Surrogate-model predictions for possibly hypothetical materials (not calculations)

formula  space group  theory  B0 [GPa]
orthorhombic TaNi9Ge2O12  #42  ML-DFT-r2SCAN  149